# Learned estimates of DFT results

* Ca2HoAlS5 in Cmc21, at 300 K: ML-r2SCAN+rVV10 phonon thermal conductivity κph in grains of size 100 nm 1.51 W/(m·K)
* UY2K2Te6 in C2/m, at a temperature of 300 K: ML-r2SCAN+rVV10 phonon thermal conductivity κph in grains of size 100 nm 1.14 W/(m·K)